Surrogate-model predictions

| formula | symmetry | case | functional | result |
|---|---|---|---|---|
| α-Al2O3 | - | I on the O site beside Hf on the Al site | ML-estimated HSE06 | reaction energy gain for Hf_Al(+1) + I_O(+3) → Hf_Al–I_O(+4) -0.73 eV |
| diamond cubic Si | Fd-3m | single Ag atom replacing Si paired with an extra Li atom between lattice sites at nearest-neighbour distance | ML-estimated HSE06 | pair binding energy (Ag_Si(-2) + Li_i(+1) → Ag_Si–Li_i(-1)) 1.2 eV |
| o-HfO2 | Pca21 | Fe occupying one Hf site and the Sc-on-Hf substitution on neighbouring sites | surrogate HSE06 | fixed-charge binding energy for Fe_Hf(+1) + Sc_Hf(+1) → Fe_Hf–Sc_Hf(+2) 0.18 eV |